Formula, Space group, Theory, Mean linear thermal expansion at 300 K by r2SCAN [10⁻⁶/K]
ErGa4SiNiN2, Cmce, "ML-r²SCAN, quasi-harmonic to first order", 9.5